All results below come from a machine-learned surrogate that estimates what the named method would give; none is a calculation or measurement. Some random noise has been added.

Going by ML-predicted HSE06 hybrid DFT, the binding energy (positive if they attract) (between neutral defects) for an interstitial Li atom neighboring an interstitial Cr atom in ordered Hf0.5Zr0.5O2 (Pc, an ordered alloy) should be 0.74 eV.
Question: For a complex of calcium replacing scandium and barium replacing scandium in cubic Sc2O3 (Ia-3, no. 206), what is the complex binding energy (neutral defects, energy cost of separating the pair) in ML-predicted HSE06 hybrid DFT? Answer: -0.09 eV.
According to ML-predicted HSE06 hybrid DFT, the binding energy (positive if they attract) (between neutral defects) for Au_Zn-Be_Zn in zinc-blende ZnSe (F-43m, #216) equals 0.6 eV.
For the F_Te-W_Zn associate in cubic ZnTe, we find the ML-predicted HSE06 hybrid DFT Eb (neutral defects, energy released on pairing) to be about 0.0 eV.
When the C(O)-Hf(i) associate in antiferrodistortive STO is treated with ML-predicted HSE06 hybrid DFT, the pair binding energy (positive means attraction) for neutral defects is 3.7 eV.
If ML-predicted HSE06 hybrid DFT is used for Pt on Ga's site next to Si on P's site in zinc-blende GaP (F-43m), the resulting binding energy of the complex for neutral pair from neutral constituents (isolated defects minus complex) is 0.4 eV.
The short answer is that the ML-predicted HSE06 hybrid DFT binding energy (positive if they attract) (between neutral defects) for Sb_Sn–Si_O in α-SnO (P4/nmm) is 0.75 eV.
At the ML-predicted HSE06 hybrid DFT level, the binding energy of the complex (neutral pair from neutral constituents, energy cost of separating the pair) for a nearest-neighbor Re_Zn–As_Zn pair in cubic ZnTe is 0.85 eV.
Q: What is the ML-predicted HSE06 hybrid DFT binding energy (energy cost of separating the pair) for neutral pair from neutral constituents for the (B_i + Sb_Al) complex in wurtzite AlN? A: about 0.56 eV.
Property: association energy (neutral defects, positive if bound); system: a Hf–Ag defect pair (Hf(C)–Ag(i)) in cubic diamond (C); ML-predicted HSE06 hybrid DFT value: about 2.2 eV.
